Estimates, from a fitted model

Columns: ML-estimated direct gap [electronvolts]; ML-estimated melting point [K]; ML-estimated volume per atom [Å³ per atom]
ZnAl1.2Ga0.8O4 (space group Fd-3m): 6.0 2100 9.80
Na5Li5BrN3: 2.5 970 16.39
(ZrH3NH3)3Cu2I9: 1.6 640 18.85
Mn9Sb3N11: 1.3 1400 12.16
Ca0.95Ba0.05AgP: 0.77 1500 20.5
LuSI: 3.8 1700 31.5
SrYCuSe3: 2.3 1500 24.2
Sr4Ga6O13: 4.8 1900 14.75
K3LaI6: 4.1 830 45.7
monoclinic IrGe3As3 (space group Cm): 1.1 1200 19.28
LuTaO3.94F0.06: 5.4 2200 11.92
SrCa5S6: 4.9 2400 23.7
Ba2CeO4: 3.5 2000 18.40
In0.07Sn0.93S: 1.3 1000 24.8
As4H2SeO10: 4.1 650 13.01
GaB4H2S3: 3.8 710 15.52
orthorhombic GeS0.9Se0.1 (space group Pnma): 1.6 880 20.9
Zn2Ag2SSnSe4: 1.4 1100 24.2
TmCrI: 0.63 1500 26.5
Ge2CrO6: 2.1 1600 9.61
Al2Fe2Se5: 1.1 1300 21.3
monoclinic AlTeO4 (space group C2/m): 4.2 1400 11.31
BrC4KO4: 3.8 570 15.98
Tl4Sb2S5: 1.7 690 27.1